Formula & Theory & Remark & Barrier height Φ$_{Bn}$ [eV] \\
\hline
LaPd$_3$/β-Ga$_2$O$_3$(001) Schottky junction & ML-r²SCAN with HSE06 band edges & this method failed a lab check & 0.13 \\
Ta$_5$B$_6$/AlN(000$\bar{1}$) Schottky junction & ML-r²SCAN with HSE06 band edges & this method failed a lab check & 2.20 \\
SrSi/O-terminated diamond(100) Schottky junction & ML-r²SCAN with HSE06 band edges & this method failed a lab check & 3.22 \\
ZrOs on InAlAs2(001) & ML-r²SCAN with HSE06 band edges & this method failed a lab check & 0.45 \\
Au$_2$Ga/Si(110) Schottky junction & ML-r²SCAN with HSE06 band edges & this method failed a lab check & 0.77 \\
Ta/GaN(10$\bar{1}$0) Schottky junction & ML-r²SCAN with HSE06 band edges & this method failed a lab check & 0.62 \\
ErGa$_3$/InAs(100) Schottky junction & ML-r²SCAN with HSE06 band edges & this method failed a lab check; 4f levels left out & -0.60 \\
Mo$_3$Ge/GaN(0001) Schottky junction & ML-r²SCAN with HSE06 band edges & this method failed a lab check & 0.96 \\